Estimated by a model fitted to DFT

Compound  Method  Work of separation [J m⁻²]
Pm-3m YZn(100) with a P63/mmc PtSn(10-11) overlayer  ML-predicted r²SCAN+rVV10  3.67